# Properties predicted by machine learning for real and hypothetical materials

ML-r²SCAN+rVV10 run on amorphous Sn49Zn26Hf25 oxide (remark: a learned potential made the glass) finished: mass density = 7.20 g/cm3
ML-r2SCAN meta-GGA run on Mn (P4_132, #213), dilute N impurity finished: solution enthalpy referenced to the pure solute element = -0.29 eV
ML-r2SCAN meta-GGA run on Al2 Ga2 Ru1 Sr1 Zn6 (Pmma, #51) finished: unscreened plasma frequency = 3.70 eV
ML-r2SCAN meta-GGA run on K2 O10 Y2 Zr3 (I4/mmm, #139) finished: average electron effective mass = 0.70 m₀